Learned estimates of DFT results for real and hypothetical materials:

orthorhombic AuRuSi2Sr (#44) was studied in ML-DFT-r2SCAN, where its plasma frequency equals 3.99 eV.

Within ML-DFT-r2SCAN, hexagonal C2InNb2SnW2 (#187) is found to have a plasma frequency of 4.60 eV.

orthorhombic CuLaZn3 (#67) was studied in ML-DFT-r2SCAN, where its plasma frequency equals 4.28 eV.

Within ML-DFT-r2SCAN, hexagonal B6IrRe2 (#189) is found to have a plasma frequency of 4.47 eV.

Within ML-DFT-r2SCAN, tetragonal Ca2CoIn8 (#123) is found to have a plasma frequency of 4.16 eV.

rhombohedral As8Au5MgY3 (#166) was studied in ML-DFT-r2SCAN, where its plasma frequency equals 3.17 eV.

monoclinic Ca6Pd5 (#12) was studied in ML-DFT-r2SCAN, where its plasma frequency equals 3.12 eV.

Within ML-DFT-r2SCAN, cubic AlGd (#221) is found to have a plasma frequency of 3.30 eV.

Within ML-DFT-r2SCAN, cubic GdIn3 (#221) is found to have a plasma frequency of 5.59 eV.

Within ML-DFT-r2SCAN, Pt2Cu2Au (Cmmm) is found to have a plasma frequency of 6.40 eV.

Sc2RhPd (Fm-3m) was studied in ML-DFT-r2SCAN, where its plasma frequency equals 6.00 eV.

trigonal Al4CuIr2La3 (#164) was studied in ML-DFT-r2SCAN, where its plasma frequency equals 3.41 eV.

tetragonal GaIr2Mn4Ni (#119) was studied in ML-DFT-r2SCAN, where its plasma frequency equals 2.96 eV.

tetragonal Au4Sc5Ti (#123) was studied in ML-DFT-r2SCAN, where its plasma frequency equals 3.58 eV.

Within ML-DFT-r2SCAN, Y4BiSb3 (P63/mmc) is found to have a plasma frequency of 1.98 eV.

Within ML-DFT-r2SCAN, GaAg5Al7 (Imm2) is found to have a plasma frequency of 5.15 eV.

tetragonal Mo3Si5Zn (#107) was studied in ML-DFT-r2SCAN, where its plasma frequency equals 2.20 eV.

cubic Br3FeTb3 (#214) was studied in ML-r²SCAN+rVV10, where its plasma frequency equals 0.86 eV.

Within ML-DFT-r2SCAN, hexagonal Hf13Mn2Sb10Ta (#189) is found to have a plasma frequency of 2.22 eV.

Ba2InPbP (P21/m) was studied in ML-r²SCAN+rVV10, where its plasma frequency equals 0.36 eV.

Within ML-DFT-r2SCAN, monoclinic AuLa2Sc (#11) is found to have a plasma frequency of 2.44 eV.

Within ML-DFT-r2SCAN, hexagonal Bi3Fe2La6Sb3Sn9 (#189) is found to have a plasma frequency of 2.43 eV.

hexagonal CaNi6SSi2 (#186) was studied in ML-DFT-r2SCAN, where its plasma frequency equals 2.83 eV.

trigonal Ag8As8BaSi4Sn3Zr8 (#156) was studied in ML-DFT-r2SCAN, where its plasma frequency equals 2.45 eV.